ML estimates for real and hypothetical materials.

1. a-Ga-La-O-N (cation ratio Ga:La = 60:40, N/(N+O) = 0.1): ML-r²SCAN (remark: a learned potential made the glass) formation energy per atom (ΔEf) -2.62 eV/atom
2. amorphous Al66La31Mg3 oxynitride with 10% N: ML-r²SCAN (remark: a learned potential made the glass) formation energy per atom (ΔEf) -3.08 eV/atom
3. a-Si–As–Te–Se (4 at.% Si, 56 at.% As, 16 at.% Te and 24 at.% Se): ML-r2SCAN+D3 (remark: a learned potential made the glass) formation energy per atom (ΔEf) 0.04 eV/atom
4. a-Si-Al-Sr-O-N (cation ratio Si:Al:Sr = 69:21:10, N/(N+O) = 0.2): ML-r²SCAN (remark: a learned potential made the glass) formation energy per atom (ΔEf) -2.58 eV/atom
5. a-Si-Al-Y-O-N (cation ratio Si:Al:Y = 54:34:12, N/(N+O) = 0.36): ML-r²SCAN (remark: a learned potential made the glass) formation energy per atom (ΔEf) -2.35 eV/atom
6. a-Ga–As–Se (18 at.% Ga, 24 at.% As and 58 at.% Se): ML-r2SCAN+D3 (remark: a learned potential made the glass) formation energy per atom (ΔEf) -0.26 eV/atom
7. a-SiLaScOx (Si:La:Sc = 41:39:20): ML-r²SCAN (remark: a learned potential made the glass) formation energy per atom (ΔEf) -3.43 eV/atom
8. a-Ge–As–Se (6 at.% Ge, 33 at.% As and 61 at.% Se): ML-r2SCAN+D3 (remark: a learned potential made the glass) formation energy per atom (ΔEf) -0.05 eV/atom
9. a-Al-Si-Sc-Y-O-N (cation ratio Al:Si:Sc:Y = 40:40:15:5, N/(N+O) = 0.12): ML-r²SCAN (remark: a learned potential made the glass) formation energy per atom (ΔEf) -2.90 eV/atom
10. amorphous As18Ge27Ga18S37: ML-r2SCAN+D3 (remark: a learned potential made the glass) formation energy per atom (ΔEf) -0.26 eV/atom
11. a-Ga–Sb–Se (38 at.% Ga, 27 at.% Sb and 35 at.% Se): ML-r2SCAN+D3 (remark: a learned potential made the glass) formation energy per atom (ΔEf) -0.34 eV/atom
12. a-Al-Si-Ta-O-N (cation ratio Al:Si:Ta = 44:40:16, N/(N+O) = 0.25): ML-r²SCAN (remark: a learned potential made the glass) formation energy per atom (ΔEf) -2.46 eV/atom
13. a-As–Sb–Te–Se (21 at.% As, 16 at.% Sb, 22 at.% Te and 41 at.% Se): ML-r2SCAN+D3 (remark: a learned potential made the glass) formation energy per atom (ΔEf) -0.03 eV/atom
14. a-Ge–Te–Se (42 at.% Ge, 48 at.% Te and 10 at.% Se): ML-r2SCAN+D3 (remark: a learned potential made the glass) formation energy per atom (ΔEf) 0.02 eV/atom
15. a-Ge–Si–Sb–Te–S (11 at.% Ge, 16 at.% Si, 6 at.% Sb, 11 at.% Te and 56 at.% S): ML-r2SCAN+D3 (remark: a learned potential made the glass) formation energy per atom (ΔEf) -0.39 eV/atom
16. amorphous Al42Si37Mg21 oxide: ML-r²SCAN (remark: a learned potential made the glass) formation energy per atom (ΔEf) -3.00 eV/atom